# A fitted model's guesses for possibly hypothetical materials

Calculations on W2C(010)/hexagonal BN(0001) with ML-r²SCAN+rVV10 with HSE06 band edges (remark: this method failed a lab check) yield an n-type Schottky barrier height of 2.50 eV.
With ML-r²SCAN+rVV10 with HSE06 band edges, we obtain for I41/amd Mo2N(001) on Pmn21 Cu2CdSiSe4(110) (remark: this method failed a lab check) an n-type Schottky barrier height of 0.38 eV.
Calculations on Pt(110)/BaWO4(112), fit 3 with ML-r²SCAN+rVV10 with HSE06 band edges (remark: this method failed a lab check) yield an n-type Schottky barrier height of 2.60 eV.
Calculations on I4/mmm Gd2BiO2(001) on I-42m NiSi3P4(102) with ML-r²SCAN+rVV10 with HSE06 band edges (remark: this method failed a lab check; 4f levels left out) yield an n-type Schottky barrier height of 0.50 eV.